Machine-learning estimates, not calculations

Fm-3m Co(111) on Pnma Pd3B(010) was studied in ML-predicted r2SCAN+rVV10, where its interfacial work of separation equals 2.76 J m-2.
Within ML-predicted r2SCAN+rVV10, SrPd$_{5}$(0001) [P6/mmm] deposited on PrMg$_{2}$(111) [Fd$\bar{3}$m] is found to have an interfacial work of separation of 3.76 J m-2.
Fm-3m TiC(100) on Cmcm Nb2B3(010) was studied in ML-predicted r2SCAN+rVV10, where its interfacial work of separation equals 3.42 J m-2.
Within ML-predicted r2SCAN+rVV10, NdZn(110) [Pm$\bar{3}$m] deposited on phosphorus(010) [Cmce] (remark: this method failed a lab check: work of separation) is found to have an interfacial work of separation of 1.73 J m-2.
rhodium(111) on top of molybdenum monocarbide (10$\bar{1}$0) was studied in ML-predicted r2SCAN+rVV10 (remark: this method has passed no lab check, and failed one on pairs that react), where its interfacial work of separation equals 5.17 J m-2.
Within ML-predicted r2SCAN+rVV10, Mo$_{3}$Te$_{4}$(10$\bar{1}$1) [R$\bar{3}$] deposited on molybdenum dioxide (001) [P4$_{2}$/mnm] is found to have an interfacial work of separation of 1.14 J m-2.
Within ML-predicted r2SCAN+rVV10, gallium arsenide (110) [F$\bar{4}$3m] deposited on strontium cyanamide (01$\bar{1}$2) [R$\bar{3}$m] is found to have an interfacial work of separation of 0.91 J m-2.
Within ML-predicted r2SCAN+rVV10, Pnma YScO3(110) on Pnna BiTaO4(010) is found to have an interfacial work of separation of 1.25 J m-2.
copper(100) [Fm$\bar{3}$m] deposited on magnesium fluoride (110) [P4$_{2}$/mnm] was studied in ML-predicted r2SCAN+rVV10 (remark: this method failed a lab check: work of separation), where its interfacial work of separation equals 0.6 J m-2.
Pm-3n Mo3Ge(100) on Fm-3m Li2Te(110) was studied in ML-predicted r2SCAN+rVV10 (remark: this method failed a lab check: work of separation), where its interfacial work of separation equals 1.05 J m-2.
Ta$_{2}$GaC(0001) [P6$_{3}$/mmc] deposited on gallium arsenide (111)A [F$\bar{4}$3m] was studied in ML-predicted r2SCAN+rVV10 (remark: this method failed a lab check: work of separation), where its interfacial work of separation equals 2.82 J m-2.
F-43m SiGe(110) on R-3 ZnPtF6(01-12) was studied in ML-predicted r2SCAN+rVV10, where its interfacial work of separation equals 1.57 J m-2.